Estimates only: a machine-learned model predicted what each named method would give, and no value below is a calculation or measurement. Some random noise has been added.

The estimated HSE06 functional places the pair stabilization energy (energy saved by combining two neutral defects into a neutral complex) for a defect pair in ZnS with a single S vacancy next to one H atom in place of a host S atom at 2.8 eV.
Estimated HSE06 predicts the pair binding energy (energy of the isolated neutral defects minus that of the neutral pair) for a single N adatom in the first coordination shell of W at a site normally held by Mo in monolayer MoSe2 to be 0.47 eV.
In the estimated HSE06 description of Cr substituting for Sn in the first coordination shell of H at a site normally held by O in rutile SnO2, the pair binding strength (energy by which the neutral pair lies below its separate neutral constituents) is about 0.6 eV.
Within the estimated HSE06 approximation, the pair stabilization energy (energy saved by combining two neutral defects into a neutral complex) for bulk hexagonal BN with the Fe interstitial sitting right next to the Pd_B substitutional defect takes the value 2.5 eV.
The estimated HSE06 prediction for the defect-pair binding energy of interstitial Cl in the first coordination shell of substitutional Cl on the O site in rutile GeO2 (remark: all defects neutral) is 1.9 eV.
For the pair stabilization energy (energy saved by combining two neutral defects into a neutral complex) for the Ge vacancy in the first coordination shell of the F_O substitutional defect in quartz-type GeO2, the estimated HSE06 value is 5.67 eV.
The estimated HSE06 functional places the neutral complex binding energy for the Hf interstitial paired with Cl at a site normally held by S at nearest-neighbour distance in zinc-blende ZnS at 0.32 eV.
What does estimated HSE06 give for the neutral-pair binding energy (positive when the pair is more stable than its separate neutral parts) of interstitial Co directly beside interstitial N in anatase TiO2? 3.42 eV.
